Properties predicted by machine learning for possibly hypothetical materials (not calculations)

Crystal & Symmetry & Case & Theory & Remark & Result \\
\hline
amorphous Al0.95Fe0.05 (density 2.375 g/cm³) & - & - & ML-r2SCAN+rVV10 & a learned potential made the glass & average distance between bonded atoms 2.410 Å \\
orthorhombic AgLi3Zn2 & Pmc21 & - & ML-DFT (r2SCAN) & - & elastic modulus c11 77 GPa \\
trigonal Cd2CuO3 & P-3m1 & - & ML-r2SCAN+U & - & net magnetization 0.000 Bohr magnetons per atom \\
monoclinic Pd2AgGe8 & C2/m & - & ML-DFT (r2SCAN) & - & interband contribution to ε_2 at 1 eV 48.1 \\
rhombohedral Sr2SeS & R-3m & - & ML-r2SCAN+rVV10 shifted to the HSE06 gap & - & optical birefringence (λ → ∞) 0.0020 \\
orthorhombic RbDyMgS3 & Cmcm & - & ML-r2SCAN and r2SCAN+rVV10 & - & below-gap reflectance 0.115 \\
orthorhombic LaCo2ZnC & Cmcm & - & ML-DFT (r2SCAN) & - & Debye temperature T_D 370 K \\
Be2NiO3 & Immm & (112) surface & ML-r2SCAN+U & - & estimated E_g,surf 2.88 eV \\
MgO (110) (rock salt structure) with a Co (0001) overlayer & - & - & ML-r2SCAN+rVV10 & - & vertical distance across the interface 2.19 Å \\
Mn2Rh9Ir & P4/mmm & - & ML-DFT (r2SCAN) & - & CIE L* 89.3 \\
orthorhombic Ti2Pd8Si & Immm & - & ML-DFT (r2SCAN) & - & reflectance at a wavelength of 450 nm 59.1 % \\
trigonal V2CGeSe & P3m1 & - & ML-r2SCAN+rVV10 & - & average sound velocity 3.07 km/s \\